Approximate values from a learned model for materials that may not exist:

formula  theory  remark  E_c − E_F at the interface [eV]
LaIr2 on ZnS(001)  ML-r²SCAN with HSE06 band edges  this method failed a lab check  0.87